## AlH2SBr3 (space group P1)
ML-r2SCAN+rVV10 results
estimated band gap: 4.82 eV